Surrogate-model predictions for possibly hypothetical materials (not calculations).

ML-r²SCAN+rVV10 predicts that amorphous Si0.64Al0.23Sr0.13O1.755 (remark: a learned potential made the glass) has a Young's modulus E of 70 GPa.